Q: What does ML-DFT (r2SCAN) give for tetragonal BaRhIrAs₂ (space group I-4m2, No. 119)?
A: The cohesive energy is 4.97 eV/atom.